Surrogate-model predictions

ML-estimated r²SCAN+rVV10 predicts that Pmmn Ag3Sn(100) on F-43m NiMnSb(110) has a work of separation of 1.78 J m-2.

ML-estimated r²SCAN+rVV10 gives a tantalum nitride (10$\bar{1}$0) (P$\bar{6}$m2)/bismuth oxytelluride (112) stack (remark: this method failed a lab check: work of separation) a work of separation of 0.48 J m-2.

ML-estimated r²SCAN+rVV10 gives a niobium(110)/NaInSe$_2$(01$\bar{1}$2) stack (remark: this method failed a lab check: work of separation) a work of separation of 2.13 J m-2.

ML-estimated r²SCAN+rVV10 predicts that a titanium aluminide (110)/copper diselenide (101) stack has a work of separation of 2.84 J m-2.

ML-estimated r²SCAN+rVV10 predicts that a CoPt(001)/praseodymium oxytelluride (101) stack (remark: this method failed a lab check: work of separation) has a work of separation of 1.71 J m-2.

ML-estimated r²SCAN+rVV10 predicts that a BaAg$_2$(011)/copper indium oxide (01$\bar{1}$2) stack (remark: this method failed a lab check: work of separation) has a work of separation of 1.17 J m-2.

ML-estimated r²SCAN+rVV10 gives a diyttrium carbide (0001)/aluminum fluoride (0001) stack (remark: this method failed a lab check: work of separation) a work of separation of 1.77 J m-2.

ML-estimated r²SCAN+rVV10 gives a gold(110)/barium calcium tungstate (101) stack (remark: this method failed a lab check: work of separation) a work of separation of 0.95 J m-2.

ML-estimated r²SCAN+rVV10 predicts that a distrontium germanide (100)/lead metaantimonate (11$\bar{2}$0) stack has a work of separation of 2.18 J m-2.

ML-estimated r²SCAN+rVV10 gives CuAu(101) in contact with BaO-terminated cubic perovskite-structured barium titanate (001) (remark: this method failed a lab check: a work of adhesion's change between two substrates) a work of separation of 0.74 J m-2.

ML-estimated r²SCAN+rVV10 gives Fd-3m YNi2(111) on P4/nmm HfSiS(001) a work of separation of 1.93 J m-2.

ML-estimated r²SCAN+rVV10 predicts that a PtCoO$_2$(0001)/zirconium disilicide (010) stack has a work of separation of 6.18 J m-2.

ML-estimated r²SCAN+rVV10 gives a monoclinic molybdenum dioxide (10$\bar{1}$)/Li$_2$CeP$_2$(0001) stack (remark: this method failed a lab check: work of separation) a work of separation of 0.89 J m-2.

ML-estimated r²SCAN+rVV10 predicts that Rh(001) on V2C(111) (ζ-Fe2N structure) (remark: this method has passed no lab check, and failed one on pairs that react) has a work of separation of 5.06 J m-2.

ML-estimated r²SCAN+rVV10 gives P63/mmc Ti2AlN(0001) on P63/mcm Nb5N6(0001) a work of separation of 2.27 J m-2.

ML-estimated r²SCAN+rVV10 gives a zirconium nitride (100)/niobium phosphide (103) stack a work of separation of 2.04 J m-2.